ML estimates for materials that may not exist

Tl3NiTe in P21/m, (001) surface by ML-r²SCAN => surface energy 0.2 J/m^2
interface of AgNbO3 with K0.5Ag0.5Ta0.5Nb0.5O3, (001) orientation, at the in-plane lattice constant of KTaO3 by an ML model of a dielectric-dependent hybrid+SOC (remark: this method failed a lab check) => conduction band offset Ec(K0.5Ag0.5Ta0.5Nb0.5O3) − Ec(AgNbO3) 0.3 eV